Estimates from a network trained on simulations for real and hypothetical materials (not calculations):

Crystal & Space group & Case & Theory & VBM depth below vacuum [eV] \\
\hline
VMn2O8 & P-42m & (001) surface & ML-r2SCAN+rVV10 & 7.76 \\
YWN$_3$(010) surface & Pca2$_1$ & - & ML-r²SCAN & 5.98 \\
ordered Hf$_{0.5}$Ti$_{0.5}$O$_2$(100) surface & C2/c & - & ML-GGA-PBEsol & 7.73 \\
Na$_3$PO$_4$(101) surface & P$\bar{4}$2$_1$c & - & ML-r2SCAN+rVV10 & 4.72 \\
CsSiS2 & C2/m & (20-1) surface & ML-r2SCAN+rVV10 & 4.19 \\
AcCdSbO(001) surface & P4/nmm & - & ML-r²SCAN & 4.35 \\
SrZnSnSe$_4$(110) surface & Ama2 & - & ML-r2SCAN+rVV10 & 6.20 \\
LiMg$_2$Ga$_3$O$_4$(BO$_3$)$_2$(041) surface & Pbam & - & ML-r2SCAN+U & 6.32 \\